# Approximate values from a learned model for materials that may not exist (not first-principles results)

Task: estimate the ML-r2SCAN meta-GGA result for amorphous Co72Ni18P7W3 (remark: a learned potential made the glass).
Answer: density ρ 9.13 g/cc

Q: What does ML-r2SCAN meta-GGA give for AuMn₈Si₇Te₁₆ in Fm-3m?
A: The E_f is -0.19 eV per atom.

Task: estimate the ML-r2SCAN meta-GGA result for Si and La on each other's sites in La3Si5 in Cmcm (charge: 0).
Answer: close anti-site pair energy 3.69 eV

Task: estimate the ML-r2SCAN meta-GGA result for a-ZrO₂ covered by AlFe (remark: a learned potential made the glass; this method failed a lab check).
Answer: effective metal work function 3.68 eV

Task: estimate the ML-r2SCAN+rVV10 with HSE06 band edges result for a Cu(111) contact to ZrSe₂ monolayer (remark: this method failed a lab check).
Answer: electron barrier height 0.22 eV

Q: What does an ML model of the study of adsorption in HSE06 (starting from r2SCAN's structures) give for a (103) slab of Hf₂MgN₃ in Pnma?
A: The ΔE_O* (HSE06) is -0.56 eV.

Q: What does ML-r2SCAN+rVV10 give for a-Al₀.₈₆Nb₀.₁₄O₁.₆₄ (remark: a learned potential made the glass)?
A: The density ρ is 3.56 g/cc.

Q: What does ML-r2SCAN meta-GGA give for Ce₂N₂NpSe₂ in C2/m?
A: The unscreened plasma frequency is 0.42 eV.

Task: estimate the ML-r2SCAN meta-GGA result for Au₂GaPd₃ in Cmmm.
Answer: compression modulus 164 GPa

Task: estimate the ML-r2SCAN meta-GGA result for C₃Mo₂Zr₂ in C2/c.
Answer: predicted band gap Eg 0.00 eV

Q: What does ML-r2SCAN meta-GGA give for a neutral Au vacancy in YFe2Au2 in I4/mmm (Au-rich)?
A: The ΔEf is 1.53 eV.

Task: estimate the ML-r2SCAN+rVV10 result for a trigonal SrSb₂O₆(10-12)/tetragonal Sr₂ZnN₂(001) stack (remark: this method failed a lab check).
Answer: work per unit area to separate the interface into two free surfaces 1.48 J/m2

Q: What does ML-r2SCAN+rVV10 on a learned potential's paths give for V_{Ag} migration in AgISSr in Pmma (ion charge: 1, path: the easiest)?
A: The diffusion energy barrier is 0.33 eV.

Task: estimate the ML-r2SCAN+rVV10 result for a Sn(101) contact to antimonene monolayer.
Answer: unrelaxed work of adhesion 0.44 J/m2

Q: What does ML-r2SCAN meta-GGA give for Hf16Cu3AgGe3Pt in Cmmm?
A: The compression modulus is 136 GPa.

Task: estimate the ML-r2SCAN+rVV10 result for two-layer Ni(OH)₂(H₂O) (remark: this method failed a lab check).
Answer: energy per unit area required to separate the layers 0.717 J/m2

Task: estimate the ML-r2SCAN with hybrid band edges result for amorphous Si2Lu2O7 on InGaAs2 (remark: a learned potential made the glass; this method failed a lab check).
Answer: Ec(Si₂Lu₂O₇) - Ec(InGaAs₂) 3.57 eV

Q: What does ML-r2SCAN with HSE06's shift give for a-Si₀.₂₃Te₀.₂₂Se₀.₅₅ (remark: a learned potential made the glass; this method failed a lab check)?
A: The predicted optical gap E_opt from Tauc extrapolation is 1.37 eV.

Q: What does ML-HSE06 hybrid DFT give for SrBiAl3O7 in Cmm2?
A: The predicted band gap Eg is 5.12 eV.

Task: estimate the ML-r2SCAN+U result for LiCr3Cl8 in R-3m.
Answer: E_f -1.49 eV per atom

Task: estimate the ML-r2SCAN meta-GGA result for Fe₀.₆₄Zr₀.₁₉P₀.₁₇ amorphous alloy (remark: a learned potential made the glass).
Answer: density ρ 6.98 g/cc

Q: What does ML-r2SCAN meta-GGA give for SrGe3CuB in P6/mmm?
A: The G-modulus is 47.4 GPa.

Q: What does ML-r2SCAN+rVV10 give for Se₄VY in P-1?
A: The average electron effective mass is 2.13 mₑ.

Q: What does ML-HSE06 hybrid DFT give for Al on Mg's site in Mg2HgS3 in Fdd2 (remark: further charges may be stable)?
A: The (+1/0) donor level above the valence band is 2.74 eV.